Output of a DFT surrogate for possibly hypothetical materials (not calculations).

When O_Sb in YPdSb [F-43m] is calculated with ML-HSE (remark: further charges may be stable), the (0/-1) CTL above the VBM is 0.15 eV.